Machine-learning estimates, not calculations

With surrogate r2SCAN+rVV10, we obtain for the Ti(0001)–ζ-Fe2N-type V$_{2}$C(110) interface (remark: this method has passed no lab check, and failed one on pairs that react) a W$_{sep}$ of 4.89 J/m^2. With surrogate r2SCAN+rVV10, we obtain for Cmcm ScGe(001) on a Pnma Nb$_{2}$C(100) substrate a W$_{sep}$ of 3.22 J/m^2.